Estimated by a model fitted to DFT

At the estimated HSE06 hybrid DFT level, a N–In defect pair (N_O–In_Zr) in ZrHfO4 (Pc, No. 7) (an ordered alloy) shows a binding energy (positive if they attract) (In_Zr(-1) + N_O(+4) → In_Zr–N_O(+3)) of 1.37 eV.